Machine-learning estimates, not calculations

Q: What does surrogate r2SCAN+rVV10 give for rhombohedral PdCoO2(0001) on tetragonal LaOCl(001) (remark: this method failed a lab check: work of separation)?
A: The work of separation is 1.13 J/m².

Task: estimate the surrogate r2SCAN+rVV10 result for orthorhombic FeP2(101) on monoclinic As2Se3(010).
Answer: work of separation 0.65 J/m²

Q: What does surrogate r2SCAN+rVV10 give for orthorhombic ScGe2(021) on cubic PrH2(110)?
A: The work of separation is 1.6 J/m².

Q: What does surrogate r2SCAN+rVV10 give for cubic YPt3(110) on cubic BaZrO3(100) (remark: this method failed a lab check: work of separation)?
A: The work of separation is 1.96 J/m².

Task: estimate the surrogate r2SCAN+rVV10 result for body-centered cubic Mo(110) on trigonal Sb2Te(0001).
Answer: work of separation 2.06 J/m²

Q: What does surrogate r2SCAN+rVV10 give for cubic PdCu3(100) on tetragonal PdHg(110)?
A: The work of separation is 2.74 J/m².

Q: What does surrogate r2SCAN+rVV10 give for P21212 Pd7Se4(010) on I4/mmm HfH2(101)?
A: The work of separation is 2.56 J/m².

Q: What does surrogate r2SCAN+rVV10 give for the RuB2(210)–Zn(0001) interface (remark: this method has passed no lab check, and failed one on pairs that react)?
A: The work of separation is 2.27 J/m².

Task: estimate the surrogate r2SCAN+rVV10 result for hexagonal Sr(0001) on hexagonal WSe2(0001) (remark: this method failed a lab check: work of separation).
Answer: work of separation 0.9 J/m²

Q: What does surrogate r2SCAN+rVV10 give for Pnma Cs2S(100) on Pnma MoO3(100)?
A: The work of separation is 0.75 J/m².

Task: estimate the surrogate r2SCAN+rVV10 result for tetragonal SnO2(110) on trigonal Nd2O2S(0001).
Answer: work of separation 1.28 J/m²

Task: estimate the surrogate r2SCAN+rVV10 result for C49 ZrSi2(010) on tetragonal Y2BiO2(101).
Answer: work of separation 2.03 J/m²

Q: What does surrogate r2SCAN+rVV10 give for P63/mmc Lu(10-10) on Pm-3m RbAu(100) (remark: this method failed a lab check: work of separation)?
A: The work of separation is 1.64 J/m².

Q: What does surrogate r2SCAN+rVV10 give for tetragonal CuAu(101) on α-Ga(111)?
A: The work of separation is 2.12 J/m².

Q: What does surrogate r2SCAN+rVV10 give for Fm-3m GeTe(111) on Fm-3m Cs2PtCl6(111)?
A: The work of separation is 0.25 J/m².

Q: What does surrogate r2SCAN+rVV10 give for monoclinic TaAs2(10-1) on MAX-phase Zr2InN(0001)?
A: The work of separation is 3.24 J/m².